Calculated results with some random noise added

Calculations on Ca on Al's site next to O on N's site in wurtzite AlN (space group P63mc) with approximate HSE06 hybrid DFT yield a binding energy (positive if they attract) (Ca_Al(-1) + O_N(+1) → Ca_Al–O_N(0)) of 1.81 eV.
With approximate HSE06 hybrid DFT, we obtain for a S–Si defect pair (S_As–Si_As) in cubic gallium(III) arsenide a binding energy (positive if they attract) (S_As(+1) + Si_As(-1) → S_As–Si_As(0)) of 0.29 eV.
With approximate HSE06 hybrid DFT, we obtain for an In–Y defect pair (In_Hf–Y_Hf) in monoclinic hafnium dioxide (space group #14) (remark: the host may rearrange around In_Hf–Y_Hf(0)) a binding energy (positive if they attract) (between neutral defects) of 1.06 eV.
With approximate HSE06 hybrid DFT, we obtain for an Al–Cl defect pair (Al_Zn–Cl_Se) in sphalerite zinc(II) selenide (remark: the host may rearrange around Al_Zn–Cl_Se(0)) a binding energy (positive if they attract) (between neutral defects) of 0.76 eV.
Calculations on a Ca–In defect pair (Ca_Ga–In_Ga) in hexagonal gallium(III) nitride with approximate HSE06 hybrid DFT yield a binding energy (positive if they attract) (Ca_Ga(+1) + In_Ga(0) → Ca_Ga–In_Ga(+1)) of -0.21 eV.
With approximate HSE06 hybrid DFT, we obtain for a Mo–O defect pair (Mo_In–O_i) in c-indium sesquioxide a binding energy (positive if they attract) (Mo_In(+1) + O_i(0) + e⁻ → Mo_In–O_i(0)) of 2.46 eV.
Calculations on a N–S defect pair (N_C–S_C) in 4H-silicon carbide with approximate HSE06 hybrid DFT yield a binding energy (positive if they attract) (N_C(+1) + S_C(+1) → N_C–S_C(+2)) of -0.39 eV.
With approximate HSE06 hybrid DFT, we obtain for an Al–vacancy defect pair (Al_Si–V_N) in beta-silicon nitride (space group #176) a binding energy (positive if they attract) (Al_Si(-1) + v_N(+3) → Al_Si–v_N(+2)) of 2.41 eV.
Calculations on O on F's site next to interstitial F in CaF2 (space group Fm-3m) with approximate HSE06 hybrid DFT yield a binding energy (positive if they attract) (between neutral defects) of 2.09 eV.
Calculations on a Li–Zn defect pair (Li_Zn–Zn_Ga) in IGZO (InGaZnO4) (space group #10) (alloy with ordered site occupancy) with approximate HSE06 hybrid DFT yield a binding energy (positive if they attract) (Li_Zn(0) + Zn_Ga(0) → Li_Zn–Zn_Ga(0)) of -0.05 eV.
With approximate HSE06 hybrid DFT, we obtain for a F–Ta defect pair (F_O–Ta_Hf) in ordered Hf0.5Zr0.5O2 (space group #7) (alloy with ordered site occupancy) a binding energy (positive if they attract) (F_O(+1) + Ta_Hf(0) → F_O–Ta_Hf(+1)) of -0.46 eV.
Calculations on a Hf–N defect pair (Hf_Ga–N_O) in monoclinic gallia with approximate HSE06 hybrid DFT yield a binding energy (positive if they attract) (Fermi level at the host's own trapped hole's level) of -2.52 eV.